Properties predicted by machine learning for known or invented materials (not first-principles results)

a-Al2O3/Zr3Mn interface / ML-r²SCAN (remark: a learned potential made the glass) / unrelaxed work of separation 3.48 J/m²
a-ZrO2/Ca3Be interface / ML-r²SCAN (remark: a learned potential made the glass) / unrelaxed work of separation 3.45 J/m²
largely disordered CaCd on amorphous Al2O3 / ML-r²SCAN (remark: a learned potential made the glass) / unrelaxed work of separation 2.82 J/m²
a-Al2O3/crystalline NbZr interface, with 4.5 interfacial O atoms per nm² / ML-r²SCAN (remark: a learned potential made the glass) / unrelaxed work of separation 2.63 J/m²
a-ZrO2/LaNi interface / ML-r²SCAN (remark: a learned potential made the glass) / unrelaxed work of separation 3.38 J/m²
a-HfO2/crystalline Ru3Zr interface, with 4.5 interfacial O atoms per nm² / ML-r²SCAN (remark: a learned potential made the glass) / unrelaxed work of separation 3.55 J/m²
crystalline VHfN2 on amorphous HfSiO4 / ML-r²SCAN (remark: a learned potential made the glass) / unrelaxed work of separation 1.48 J/m²
a-HfSiO4/Au3Ti interface / ML-r²SCAN (remark: a learned potential made the glass) / unrelaxed work of separation 1.14 J/m²
a-SiO2/Cu3Sr interface / ML-r²SCAN (remark: a learned potential made the glass) / unrelaxed work of separation 1.90 J/m²
crystalline Zr3TaC4 on amorphous HfO2 / ML-r²SCAN (remark: a learned potential made the glass) / unrelaxed work of separation 1.77 J/m²
a-ZrO2/Ca3Au interface, with 4.5 interfacial O atoms per nm² / ML-r²SCAN (remark: a learned potential made the glass) / unrelaxed work of separation 3.35 J/m²
a-HfSiO4/Ni3Mo interface, with 7 interfacial O atoms per nm² / ML-r²SCAN (remark: a learned potential made the glass) / unrelaxed work of separation 1.46 J/m²